Formula; Symmetry; Method; Spin-splitting parameter α of the valence band [eV Å]
cesium lead cadmium chloride Cs2PbCdCl6; Fm-3m, No. 225; ML-r2SCAN+SOC; 0.0000
sodium potassium silver antimonide NaK2Ag3Sb2; R-3m, No. 166; ML-r2SCAN+SOC; 0.0000
Ba6N3IF2; Pmna; ML-r2SCAN+SOC; 0.0000
rubidium zinc aluminum arsenide RbZnAlAs2; Cmme, No. 67; ML-r2SCAN+SOC; 0.0000
cesium sodium telluride CsNaTe5; Cm, No. 8; ML-r2SCAN+SOC; 0.1188
barium actinium indium telluride Ba2AcInTe5; Cmc2_1, No. 36; ML-r2SCAN+SOC; 0.1790
Rb2TeS3; C2/m, No. 12; ML-r2SCAN+SOC; 0.0000
ScCuSnSe2Te; Cmcm, No. 63; ML-r2SCAN+SOC; 0.0000
C26H46Si2; P-1, No. 2; ML-r2SCAN+SOC; 0.0000
rubidium scandium yttrium sulfide Rb3Sc2YS6; C2/m, No. 12; ML-r2SCAN+SOC; 0.0000
Ge14H18P4O2; P-1, No. 2; ML-r2SCAN+SOC; 0.0000
magnesium zinc beryllium oxide MgZnBeO3; Pbca, No. 61; ML-r2SCAN+SOC; 0.0000